Estimates from a network trained on simulations for materials that may not exist.

Q: What does ML-HSE06 give for a fluorine dopant on an oxygen site (F_O) in cubic Ca6RuO8 [No. 225] (remark: further charges may be stable)?
A: The transition level above valence band (+1/0) is 1.82 eV.

Q: What does ML-r2SCAN+rVV10 give for orthorhombic GeO [No. 61]?
A: The shear modulus is 20.9 GPa.

Task: estimate the ML-r2SCAN result for amorphous SiO2–MgO–Al2O3 (76.9 mol% SiO2, 20.5 mol% MgO, 2.6 mol% Al2O3) (remark: a learned potential made the glass).
Answer: formation energy -2.92 eV/atom

Q: What does ML-r2SCAN+rVV10 give for the AlInN2 (010) [wurtzite (10-10)]/BP (111)B interface (remark: this method failed a lab check)?
A: The work of separation is 2.79 J/m².

Task: estimate the ML-r2SCAN result for orthorhombic Tb2Al16V8SiPt2 [No. 71] (remark: without LO-TO splitting).
Answer: highest zone-center phonon 443 cm-1

Q: What does ML-r2SCAN with HSE06's shift give for amorphous BaO–Ta2O5–La2O3 (60.1 mol% BaO, 24.5 mol% Ta2O5, 15.4 mol% La2O3) (remark: a learned potential made the glass; this method failed a lab check)?
A: The estimated Tauc gap is 5.19 eV.

Q: What does ML-r2SCAN+rVV10 give for rhombohedral AcYO3 [No. 146]?
A: The bulk modulus is 125 GPa.

Q: What does ML-r2SCAN give for FeW on amorphous HfO2 (remark: a learned potential made the glass; this method failed a lab check)?
A: The effective work function is 4.02 eV.